Compound & Space group & Theory & Estimated bandgap energy [eV] \\
\hline
MgCoNi$_2$C & No. 123 & ML-DFT (r2SCAN) & 0.00 \\
InGaRh2O6 & R3 & ML-r²SCAN+U & 1.60 \\
SbAs7O20 & P1 & ML-DFT (r2SCAN) & 2.09 \\
LiInSnP$_2$S & No. 29 & ML-DFT (r2SCAN) & 1.54 \\
NbMo$_3$PdAg & No. 10 & ML-DFT (r2SCAN) & 0.00 \\
In$_3$MoAs$_5$ & No. 176 & ML-DFT (r2SCAN) & 0.00 \\
Hf$_3$CBr & No. 156 & ML-DFT (r2SCAN) & 0.00 \\
CdMo$_2$As$_2$S$_2$ & No. 194 & ML-DFT (r2SCAN) & 0.33 \\
Nb$_2$WMo$_2$O$_{14}$ & No. 15 & ML-r²SCAN+rVV10 & 2.25 \\
ZnCoRhSn & No. 216 & ML-DFT (r2SCAN) & 0.00 \\
Si2BGe2 & C2/m & ML-DFT (r2SCAN) & 0.00 \\
ZrGa2Al5 & P21/m & ML-DFT (r2SCAN) & 0.00 \\